{"compound": "tetragonal GaAg2BS4", "space_group": "I-4, #82", "method": "ML-r²SCAN", "polaron-renormalised hole mass [m₀]": 1.06}
{"compound": "orthorhombic HfSn2S4", "space_group": "Pbam, #55", "method": "ML-r²SCAN+rVV10 and r²SCAN", "polaron-renormalised hole mass [m₀]": 0.81}